Estimated by a model fitted to DFT

diamond-cubic Ge (Fd-3m), Zn_Ge-Co_i complex; ML-HSE06; fixed-charge binding energy (q = -1) 0.77 eV
crystalline InGaZnO4, with Ga and Zn ordered in rows, As_O-F_i complex; ML-HSE06; fixed-charge binding energy for As_O(+5) + F_i(-1) → As_O–F_i(+4) 2.76 eV
bulk hexagonal BN, Hf substituting for B and the Cu_B substitutional defect side by side; ML-estimated HSE06; binding energy (positive if they attract) (Fermi level at the conduction band's bottom) -0.04 eV
cubic diamond (C), C_i-O_i complex; ML-estimated HSE06; energy gain upon C_i(+1) + O_i(0) → C_i–O_i(+1) 3.58 eV
cuprite Cu2O, Cl_O-Sn_Cu complex; ML-predicted HSE06; neutral binding energy 1.3 eV
wurtzite AlN (P63mc), first-neighbour pair formed by Si substituting for Al and Cl at a site normally held by N; estimated HSE06; binding energy of the pair in charge state -1 1.58 eV
m-HfO2, complex of substitutional Fe on the Hf sublattice and a Na atom occupying a Hf site; surrogate HSE06; energy gain upon Fe_Hf(-1) + Na_Hf(-3) → Fe_Hf–Na_Hf(-4) -0.42 eV
MgO (Fm-3m), Ni interstitial beside interstitial N; ML-predicted HSE06; pair binding energy for a Fermi level at the conduction band's bottom 0.64 eV
zinc-blende ZnTe, interstitial nickel beside a beryllium interstitial; surrogate HSE06; charge-neutral pair binding energy 0.36 eV
hexagonal La2O3, Te-on-O substitution and an interstitial La atom on neighbouring sites; estimated HSE06; charge-neutral pair binding energy 0.73 eV
In0.5Ga0.5As, with In and Ga in alternate (001) planes (the real alloy is mostly random), 1NN complex of the Na interstitial with Be occupying one In site; surrogate HSE06; binding energy evaluated at the conduction band's bottom 0.29 eV
SiGe, ordered as zinc blende (the real alloy is random), Y-on-Ge substitution and Co occupying one Si site side by side; estimated HSE06; binding energy (positive if they attract) (Co_Si(0) + Y_Ge(+1) → Co_Si–Y_Ge(+1)) 0.96 eV
wurtzite GaN (P63mc), Be interstitial and Li at an interstitial site side by side; ML-estimated HSE06; fixed-charge binding energy for Be_i(+2) + Li_i(+1) → Be_i–Li_i(+3) -0.76 eV
zinc-blende GaAs, F on the As site next to substitutional K on the Ga sublattice; ML-HSE06; E_B (neutral) 3.42 eV
anatase TiO2 (I41/amd), Ba on Ti's site next to F on O's site; surrogate HSE06; binding energy (positive if they attract) (Ba_Ti(-2) + F_O(+1) → Ba_Ti–F_O(-1)) 0.48 eV
beta-Ga2O3 (C2/m), complex of Lu on the Ga site and S at an O site; ML-estimated HSE06; energy lowering upon pairing, Lu_Ga(0) + S_O(0) → Lu_Ga–S_O(0) -0.38 eV